Machine-learning estimates, not calculations

alpha-Al2O3 (R-3c), complex of interstitial C and a Ti substitutional on Al; ML-predicted HSE06 (remark: shallow levels aren't counted); (+2/+3) CTL above the VBM: 1.95 eV
zinc-blende GaP (F-43m), complex of a Sb substitutional on Ga and a S substitutional on P; ML-HSE06 (remark: shallow levels aren't counted); (+1/+3) CTL above the VBM: 0.45 eV
quartz (SiO2) (P3221), complex of a Zn substitutional on Si and a Na substitutional on Si; estimated HSE06; binding energy for (Na_Si–Zn_Si)^{+1} formed from Na_Si^{+1} + Zn_Si^{0} (positive means attraction): 3.01 eV
zinc-blende SiGe, complex of a K substitutional on Si and a C substitutional on Ge, chemically ordered alloy; ML-HSE06; binding energy for neutral defects (positive means attraction): 1.47 eV
wurtzite GaN (P63mc), complex of interstitial H and a Hf substitutional on Ga; ML-predicted HSE06 (remark: shallow levels aren't counted); (0/+2) CTL above the VBM: 2.1 eV
ZrO2 (P21/c), Co migration by the interstitial mechanism, monoclinic, charge 0; surrogate HSE06; migration barrier: 2.01 eV
beta-Ga2O3 (C2/m), complex of a Ta substitutional on Ga and an Ag substitutional on Ga; ML-predicted HSE06; binding energy for Fermi level at the host's own trapped hole's level (positive means attraction): -0.06 eV
alpha-quartz GeO2, complex of a Ta substitutional on Ge and an Al substitutional on Ge; surrogate HSE06; binding energy for (Al_Ge–Ta_Ge)^{+1} formed from Al_Ge^{0} + Ta_Ge^{+1} (positive means attraction): 0.26 eV
CuAu-I ordered InGaAs2 (P-4m2), complex of a Sc substitutional on In and a Fe substitutional on Ga, chemically ordered alloy; ML-predicted HSE06 (remark: shallow levels aren't counted); (−1/0) CTL above the VBM: 0.38 eV
4H-SiC, complex of interstitial Fe and a B substitutional on C; surrogate HSE06; binding energy for (B_C–Fe_i)^{+2} formed from B_C^{0} + Fe_i^{+2} (positive means attraction): 1.75 eV
m-HfO2, complex of a Se substitutional on O and a Hf-on-O antisite defect; ML-estimated HSE06; binding energy for Fermi level at the host's own trapped hole's level (positive means attraction): -4.74 eV
diamond cubic Si, complex of interstitial Ni and interstitial C; ML-estimated HSE06; binding energy for (C_i–Ni_i)^{+1} formed from C_i^{+1} + Ni_i^{0} (positive means attraction): 0.73 eV
cassiterite (SnO2), complex of a Se substitutional on O and an In substitutional on Sn; ML-estimated HSE06 (remark: shallow levels aren't counted); (−1/+1) CTL above the VBM: 1.55 eV
2H-AlN, complex of a Te substitutional on N and an As substitutional on N; ML-estimated HSE06; binding energy for (As_N–Te_N)^{+1} formed from As_N^{0} + Te_N^{+1} (positive means attraction): 0.12 eV
HfZrO4 (Pc), complex of a Re substitutional on Zr and a Ga substitutional on O, chemically ordered alloy; ML-estimated HSE06 (remark: shallow levels aren't counted); (−6/−4) CTL above the VBM: 5.45 eV
β-Si3N4, complex of a vacancy on the Si sublattice and a Ta substitutional on Si; surrogate HSE06 (remark: shallow levels aren't counted); (−3/−2) CTL below the CBM: 3.06 eV